Approximate values: calculated results with some random noise added.

Checked the approximate r²SCAN energy required to form a vacancy for migration of the Si_{Ta}–Vac_{Ta} pair in cubic tantalum metal (Im-3m, No. 229, bcc) and got 3.2 eV.
Next is migration of the Mn_{Ir}–Vac_{Ir} pair in iridium, where approximate r²SCAN puts the energy required to form a vacancy at 2.0 eV.
What does approximate r²SCAN give for the energy required to form a vacancy of migration of the Ru_{Ir}–Vac_{Ir} pair in iridium? 1.61 eV.
In the case of migration of the In_{W}–Vac_{W} pair in wolfram, the energy required to form a vacancy from approximate r²SCAN is 3.86 eV.
The approximate r²SCAN functional places the energy required to form a vacancy for migration of the Ag_{Nb}–Vac_{Nb} pair in niobium metal at about 2.8 eV.
Within approximate r²SCAN, the energy required to form a vacancy for migration of the Ti_{Rh}–Vac_{Rh} pair in metallic rhodium comes to 2.04 eV.
Within approximate r²SCAN, the energy required to form a vacancy for migration of the Cr_{Ir}–Vac_{Ir} pair in iridium comes to about 1.4 eV.
System: migration of the Re_{Ir}–Vac_{Ir} pair in iridium; functional: approximate r²SCAN; energy required to form a vacancy: 1.28 eV.
Q: What is the approximate r²SCAN energy required to form a vacancy for migration of the Co_{W}–Vac_{W} pair in wolfram? A: about 3.83 eV.
For Sn migration by the vacancy mechanism in Ti (P63/mmc, hcp, on Ti's site, paired with a vacancy of Ti), we find the approximate r²SCAN energy required to form a vacancy to be 2.7 eV.
With exchange and correlation described by approximate r²SCAN, the energy required to form a vacancy for migration of the Mo_{Ta}–Vac_{Ta} pair in cubic tantalum metal (Im-3m, No. 229, bcc) is 2.85 eV.
For Cr migration by the vacancy mechanism in Ir (Fm-3m, fcc, on Ir's site, paired with a vacancy of Ir), the energy required to form a vacancy expected from approximate r²SCAN is about 1.4 eV.
Using approximate r²SCAN, we find that the energy required to form a vacancy for migration of the Ti_{Au}–Vac_{Au} pair in gold is 0.48 eV.
The energy required to form a vacancy that approximate r²SCAN assigns to migration of the Cr_{Cu}–Vac_{Cu} pair in copper is about 1.34 eV.
